Machine-learning estimates, not calculations

compound & functional & ideal work of separation [J m⁻²] \\
\hline
tetragonal titanium hydride (112)/tetragonal tungsten monoboride (001) junction & surrogate r2SCAN+rVV10 & 3.1 \\